Estimates for ideal, clean interfaces

## trigonal Tm₂O₂S (0001) covered by tetragonal SnO₂ (100)
ML-predicted r2SCAN+rVV10 results
W_sep: 1.39 J m⁻²

## cubic AcH₂ (111) covered by cubic CoSi (100)
ML-predicted r2SCAN+rVV10 results
W_sep: 2 J m⁻²

## WC-type MoP (0001) covered by tetragonal YSi₂ (001)
ML-predicted r2SCAN+rVV10 results
W_sep: 4.8 J m⁻²

## cubic YH₂ (111) covered by hexagonal LiPd (0001)
ML-predicted r2SCAN+rVV10 results
W_sep: 2.53 J m⁻²

## P6/mmm YGa2(10-11) on P63/mmc Hf(10-10)
ML-predicted r2SCAN+rVV10 results
W_sep: 2.95 J m⁻²

## hexagonal CaAgAs (0001) covered by rhombohedral Sb₂Te₃ (0001)
ML-predicted r2SCAN+rVV10 results
W_sep: 0.58 J m⁻²

## rhombohedral In₆WO₁₂ (0001) covered by CsCl-type YbPd (111)
ML-predicted r2SCAN+rVV10 results
remark: this method failed a lab check: work of separation
W_sep: 1.82 J m⁻²

## tetragonal Sr₄P₂O (001) covered by cubic HfO₂ (110)
ML-predicted r2SCAN+rVV10 results
W_sep: 0.85 J m⁻²

## tetragonal Sr₄P₂O (001) covered by C15 YRh₂ (100)
ML-predicted r2SCAN+rVV10 results
remark: this method failed a lab check: work of separation
W_sep: 1.84 J m⁻²

## Fm-3m Co(110) on Pnma Ni2Ge(100)
ML-predicted r2SCAN+rVV10 results
W_sep: 3.44 J m⁻²

## orthorhombic K₂S₃ (010) covered by tetragonal PdHg (110)
ML-predicted r2SCAN+rVV10 results
remark: this method failed a lab check: work of separation
W_sep: 0.67 J m⁻²

## fluorite CaF₂ (110) covered by rhombohedral CuRhO₂ (101̄4)
ML-predicted r2SCAN+rVV10 results
W_sep: 0.44 J m⁻²